These calculated values have been blurred a little, so none is exact.

[approximate HSE06+SOC] The ΔE_v (GaSb relative to Al0.8125Ga0.1875Sb) for GaSb/Al0.8125Ga0.1875Sb on a (110) GaSb substrate is 0.52 eV.
As for Y on Hf's site next to Y on Hf's site in monoclinic HfO2 (P21/c), the (1-/2-) CTL below the CBM with approximate HSE comes out at about 5.31 eV.
When interstitial Li at the Si0.5Ge0.5/Si(110) interface (0.6×10¹⁴ per cm²) (remark: the alloy is an ordered stand-in) is treated with approximate r²SCAN, the segregation energy from bulk Si0.5Ge0.5 is -0.04 eV.
Using approximate dielectric-dependent hybrid+SOC, we find that the ΔE_c (β-Al0.75Ga1.25O3 relative to β-Al0.25In0.25Ga1.5O3) for β-Al0.25In0.25Ga1.5O3/β-Al0.75Ga1.25O3 on a (010) β-Al0.75Ga1.25O3 substrate is 0.70 eV.
Applied to Cl_i at the Ge/Si(001) heterointerface (0.84×10¹⁴ per cm²) (remark: another sort of site lies lower), approximate r²SCAN gives the segregation energy from bulk Si as about 0.00 eV.
In this work, the complex binding energy for neutral pair from neutral constituents (energy released on pairing) for Mg on Al's site next to O on N's site in wurtzite AlN (P63mc) at the approximate HSE level is 6.10 eV.
Density functional theory with approximate r²SCAN puts the migration barrier within the (0 0 1) plane for interstitial Be (Be(i)) diffusion in bulk 2H-Se2W (P6_3/mmc, No. 194, doubly positive) at 0.53 eV.
For Nb on Ti's site next to a vacancy of O in rutile TiO2 (P42/mnm) (remark: sensitive to the host's soft mode; Nb_Ti–v_O(+3) may not be converged), the minimum energy found with respect to the nearest pair for charge +3 and defect–defect distance 3.56 Å at the approximate r²SCAN level of theory is -0.19 eV.
With exchange and correlation described by approximate HSE, the (2+/0) CTL below the CBM for a complex of La incorporated on the Hf sublattice and La incorporated on the Hf sublattice (La(Hf)–La(Hf)) in monoclinic ordered Hf0.5Zr0.5O2 (Pc, No. 7, an ordered alloy) (remark: the host may rearrange around La_Hf–La_Hf(+2); the host may rearrange around La_Hf–La_Hf(0); La_Hf–La_Hf can rearrange into a lower defect) is about 5.25 eV.
Note on sample 11 of the contact of amorphous Ti0.50(Si,Ge)0.50 on Si0.5Ge0.5 with Ge replaced by As at plane 2, site 3 (1 Ge and 3 Si neighbours): E_seg (bulk → site) with approximate HSE06+SOC is -0.9 eV.
Note on a complex of N incorporated on the O sublattice and Al incorporated on the Hf sublattice (N(O)–Al(Hf)) in baddeleyite-type HfO2: complex binding energy for neutral pair from neutral constituents (energy released on pairing) with approximate HSE is 2.00 eV.
What does approximate r2SCAN+rVV10 with HSE06 band edges give for the barrier height Φ_Bp of Ta (100)/single-layer MoSi2N4 (remark: the sheet didn't stay whole; this method failed a lab check: a barrier's change between two contacts, against spectra)? about 2.5 eV.
For interstitial Cr (Cr(i)) diffusion in rutile GeO2 (P4_2/mnm, No. 136, triply positive, unpaired electrons: 3), we find the approximate HSE migration barrier height along [1 0 0] to be 1.56 eV.
In approximate PBE0, the (2+/0) CTL above the VBM associated with a complex of F incorporated on the O sublattice and F incorporated on the O sublattice (F(O)–F(O)) in tetragonal O4SiZr (I4_1/amd, No. 141) (remark: F_O–F_O(0) has rearranged away from the named sites; the host may rearrange around F_O–F_O(0)) is about 5.30 eV.
Within the approximate HSE approximation, the segregation energy from bulk GaN for a substitutional Sc impurity (Ga or In site) at the In0.25Ga0.75N/GaN(0001) interface (2.85×10¹⁴ per cm²) (remark: a nearly equal site gives another shift) takes the value -0.10 eV.
If approximate r2SCAN+rVV10 with HSE06 band edges is used for tetragonal InGaAs2 (112) [zincblende (110)] deposited on cubic BAs (110), the resulting ΔE_v (InGaAs2 relative to BAs) is -0.18 eV.
Applied to diffusion of Ga-site Si via Ga vacancies in zinc blende GaP (F-43m, No. 216, doubly negative), approximate HSE gives the highest solute-jump saddle-point energy E_sp as about 2.0 eV.
